Neural-network predictions for known or invented materials (not simulated directly).

Within ML-r²SCAN+rVV10, ordered BaAl₀.₅In₁.₅Te₄ in P3c1 is found to have a phonon free energy Fph(200 K) of -22.9 meV atom⁻¹.
ordered Ba₁.₅Ca₀.₅TaN₃ in Cmcm was studied in ML-r²SCAN + SOC, where its valence-band spin splitting equals 0.00 meV.